About these data: all values are estimated by a machine-learned model of the named method and are neither calculated nor measured. Some random noise has been added.

Note on a vacancy decorated with two Ge on adjacent substitutional sites in diamond cubic silicon (Fd-3m) with a single C interstitial attached: interstitial trapping energy (energy before capture minus energy after, neutral charge states throughout) with ML-predicted HSE06 is 5.4 eV.
Result for the Pt_{i}-Cl_{N} associate in B1 N1 (F-43m, cubic), ML-predicted HSE06 level, E_b (neutral pair from neutral constituents, energy released on pairing): 2.0 eV.
With exchange and correlation described by ML-predicted r2SCAN+rVV10, the work of separation for the Pd (001)-on-CdF$_{2}$ (111) interface carrying C impurities at 3.2e14 cm⁻² (remark: this method failed a lab check: a work of adhesion's change between two substrates) is 0.88 J/m².
The ML-predicted r2SCAN+rVV10 functional places the relaxed film-substrate work of separation for a film of Cu (001) on TiO2-terminated BaTiO$_{3}$ (001) with O at an areal density of 11.3 nm^-2 at the interface (remark: this method failed a lab check: a work of adhesion's change between two substrates) at 0.6 J/m².
Property: bulk-to-interface transfer energy (dopant energy at the best interface site minus that in the semiconductor); system: an interface between RhIn (relaxed from COD 1539275) and Si (001) containing Zn at an interstitial site (remark: an idealized interface); ML-predicted r2SCAN value: -2.65 eV.
At the ML-predicted HSE06 level, the binding energy Eb for neutral defects (positive if bound) for the Sb–Na complex (Sb_Si–Na_i) in diamond cubic Si is 0.3 eV.
Q: What is the ML-predicted r2SCAN interface segregation energy for interstitial Cu at the interface of Si (001) with an overlayer of a-Ga$_{2}$O$_{3}$ (remark: an idealized interface; a learned potential made the glass)? A: about -0.8 eV.
Going by ML-predicted HSE06, the binding energy E_b (neutral defects, energy released on pairing) for As on Si's site next to interstitial C in zinc-blende SiGe (F-43m, an ordered alloy) should be about 0.7 eV.
The ML-predicted r2SCAN+rVV10 relaxed film-substrate work of separation for the Ti (0001)/AlF$_{3}$ (10$\bar{1}$0) interface with 4.2e14 F atoms per square centimetre (remark: this method failed a lab check: a work of adhesion's change between two substrates) is 1.20 J/m².
With the ML-predicted r2SCAN functional, the segregation energy per atom (most stable interface position minus a position inside the semiconductor) for Li at an interstitial site placed at the VIr-on-Si (111) interface (remark: an idealized interface) works out to about -1.11 eV.
The ML-predicted r2SCAN+rVV10 value of the work of adhesion (energy per area to part the interface into relaxed surfaces, leaving the impurity where the energy is lower) for the Mg (0001)-on-Ti$_{2}$N (111) interface carrying H at a coverage of 0.21 ML (remark: this method has passed no lab check, and failed one on pairs that react) is 1.7 J/m².
With the ML-predicted r2SCAN functional, the dopant segregation energy (best interface site relative to the semiconductor interior, negative if the interface is preferred) for the In (body-centred tetragonal)/Ge (110) heterointerface hosting a single Na interstitial (remark: an idealized interface) works out to -1.43 eV.
The interstitial trapping energy for the Li_i defect added to the Sb2V complex in diamond-cubic Ge (remark: all defects neutral), according to ML-predicted HSE06, is 1.7 eV.
Our ML-predicted r2SCAN estimate of the segregation energy (best interface site versus semiconductor bulk, negative values favour pile-up) for interstitial Pd sitting between the a-Zr$_{0.7}$La$_{0.3}$O$_{1.85}$ film and the Si (001) surface (remark: an idealized interface; a learned potential made the glass) is about -0.44 eV.
